# Predictions of a model fitted to DFT for possibly hypothetical materials (not simulated directly)

ML-r2SCAN with HSE06 band edges run on ScPd2Ga on AlN(000-1) (remark: this method failed a lab check) finished: n-type Schottky barrier height = 1.98 eV
ML-r2SCAN with HSE06 band edges run on BaSi on GaAs(001) (remark: this method failed a lab check) finished: n-type Schottky barrier height = 0.48 eV
ML-r2SCAN with HSE06 band edges run on ZnO (0001) contacted by PdSi (remark: this method failed a lab check) finished: n-type Schottky barrier height = -0.46 eV
ML-r2SCAN with HSE06 band edges run on TaN on β-Ga2O3(001) (remark: this method failed a lab check) finished: n-type Schottky barrier height = 0.05 eV
ML-r2SCAN with HSE06 band edges run on diamond (001) contacted by Sn (remark: this method failed a lab check) finished: n-type Schottky barrier height = 4.54 eV
ML-r2SCAN with HSE06 band edges run on ErAu on 4H-SiC(0001) (remark: this method failed a lab check; 4f levels left out) finished: n-type Schottky barrier height = 1.46 eV
ML-r2SCAN with HSE06 band edges run on WIr3 on ZnO(10-10) (remark: this method failed a lab check) finished: n-type Schottky barrier height = 0.06 eV
ML-r2SCAN with HSE06 band edges run on ZnO (0001) contacted by CoGa3 (remark: this method failed a lab check) finished: n-type Schottky barrier height = 0.03 eV
ML-r2SCAN with HSE06 band edges run on Co2Si on Si(111), with segregated Mo (remark: this method failed a lab check) finished: n-type Schottky barrier height = 0.50 eV
ML-r2SCAN with HSE06 band edges run on CaGe on Ge(111) (remark: this method failed a lab check) finished: n-type Schottky barrier height = 0.62 eV
ML-r2SCAN with HSE06 band edges run on Si (111) contacted by ErPt2, with S segregated at the interface (remark: this method failed a lab check; 4f levels left out) finished: n-type Schottky barrier height = 0.55 eV
ML-r2SCAN with HSE06 band edges run on H-terminated diamond (001) contacted by ZrNi2Si2 (remark: this method failed a lab check) finished: n-type Schottky barrier height = 4.86 eV
ML-r2SCAN with HSE06 band edges run on Cd2SeTe (110) contacted by CrB (remark: this method failed a lab check) finished: n-type Schottky barrier height = -0.32 eV
ML-r2SCAN with HSE06 band edges run on CoSi2 on β-Ga2O3(010) (remark: this method failed a lab check) finished: n-type Schottky barrier height = 0.39 eV
ML-r2SCAN with HSE06 band edges run on AlN (0001) contacted by Ca2In (remark: this method failed a lab check) finished: n-type Schottky barrier height = 2.40 eV
ML-r2SCAN with HSE06 band edges run on BeTe (110) contacted by NbNi3 (remark: this method failed a lab check) finished: n-type Schottky barrier height = 1.67 eV
ML-r2SCAN with HSE06 band edges run on TiGe2 on c-BN(110) (remark: this method failed a lab check) finished: n-type Schottky barrier height = 2.93 eV
ML-r2SCAN with HSE06 band edges run on AlAs (110) contacted by Re2P (remark: this method failed a lab check) finished: n-type Schottky barrier height = 0.79 eV
ML-r2SCAN with HSE06 band edges run on InGaP2 (001) contacted by PdCu3 (remark: this method failed a lab check) finished: n-type Schottky barrier height = 0.88 eV
ML-r2SCAN with HSE06 band edges run on ZnS (001) contacted by TaPt2 (remark: this method failed a lab check) finished: n-type Schottky barrier height = 1.29 eV
ML-r2SCAN with HSE06 band edges run on AlN (10-10) contacted by TaAl3 (remark: this method failed a lab check) finished: n-type Schottky barrier height = 2.46 eV
ML-r2SCAN with HSE06 band edges run on Si (001) contacted by Ti3SiC2, with C segregated at the interface (remark: this method failed a lab check) finished: n-type Schottky barrier height = 0.41 eV
ML-r2SCAN with HSE06 band edges run on ZnSe (110) contacted by Gd3Si5 (remark: this method failed a lab check; 4f levels left out) finished: n-type Schottky barrier height = 0.68 eV
ML-r2SCAN with HSE06 band edges run on InAlP2 (001) contacted by Cr3Ge (remark: this method failed a lab check) finished: n-type Schottky barrier height = 1.06 eV